Estimated by a model fitted to DFT

Interstitial C diffusion in monoclinic hafnia (net charge 0) was studied in ML-HSE06, where its migration barrier equals 2.3 eV.
The Si–N complex (Si_Zn–N_i) in sphalerite (zinc sulphide) was studied in ML-predicted HSE06 (remark: shallow levels aren't counted), where its transition level above valence band (+2/+1) equals 0.12 eV.
The B–Cd complex (BSi–CdSi) in 4H-silicon carbide was studied in estimated HSE06 (remark: shallow levels aren't counted), where its transition level below conduction band (-2/-3) equals 1.17 eV.
Within ML-predicted HSE06, the Si–Mn complex (Si_Zr–Mn_i) in HfZrO4 (HZO) [Pc] (ordered alloy structure) is found to have a binding energy (positive if they attract) (Si_Zr(0) + Mn_i(+1) → Si_Zr–Mn_i(+1)) of 1.35 eV.
Cr migration by the interstitial mechanism in Al2O3 [R-3c] (corundum, charge +2) was studied in ML-r²SCAN, where its migration barrier equals 3.79 eV.
Within ML-estimated r²SCAN, interstitial Mn diffusion in rutile germania (triply positive) is found to have a migration barrier of 0.86 eV.
Within estimated HSE06, Cd on In's site next to a vacancy of Ga in InGaZnO4 [P2/m] (an ordered alloy) is found to have a binding energy (positive if they attract) (Cd_In(0) + v_Ga(0) → Cd_In–v_Ga(0)) of 0.7 eV.
The S–N complex (S_As–N_i) in GaAs (gallium arsenide) was studied in surrogate HSE06, where its binding energy (positive if they attract) (Fermi level at the valence band's top) equals -0.05 eV.